Q: What does ML-r²SCAN give for Mg77Zr23 amorphous alloy (remark: a learned potential made the glass; the modulus is about 15% above a fully relaxed glass's)?
A: The elastic modulus (E) is 49.6 GPa.

Task: estimate the ML-r²SCAN+rVV10 result for a-Ta70C17N13 (2.381 g/cm3) (remark: a learned potential made the glass).
Answer: elastic modulus (E) 245 GPa